{"compound": "Zr2In3GaIr3Pt5", "space_group": "Pm, no. 6", "method": "ML-DFT-r2SCAN", "ħω_p [eV]": 3.42}
{"compound": "Sr2ZnO3", "space_group": "Pnma, no. 62", "system": "Zn-site Al", "method": "ML-r2SCAN with HSE06 band edges", "remark": "further charges may be stable", "(+/0) donor level above the valence band [eV]": 4.29}
{"compound": "cubic CsPbCl3(110) contacted by cubic SrPd2(110)", "method": "ML-r2SCAN+rVV10 with HSE06 band edges", "remark": "this method failed a lab check", "φBn [eV]": 0.45}
{"compound": "Pr0.5Sm0.5O1.09N0.27 in contact with Si", "method": "ML-r2SCAN with hybrid band edges", "remark": "a learned potential made the glass; this method failed a lab check; 4f levels left out", "conduction band discontinuity (barrier for electrons) [eV]": 1.06}
{"compound": "HfNiPt6", "space_group": "P4/mmm, no. 123", "method": "ML-DFT-r2SCAN", "estimated bandgap [eV]": 0.00}
{"compound": "film of Ga(010) on rutile-structured SnO2(110)", "method": "ML-r2SCAN+rVV10 with HSE06 band edges", "φBn [eV]": -0.38}
{"compound": "amorphous Co56Hf36B8", "method": "ML-DFT-r2SCAN", "remark": "a learned potential made the glass", "mass density ρm [g/cc]": 11.74}
{"compound": "a-(In2O3)0.23(HfO2)0.365(SiO2)0.284(Ga2O3)0.122", "method": "ML-r2SCAN+rVV10", "remark": "a learned potential made the glass", "mass density ρm [g/cc]": 6.33}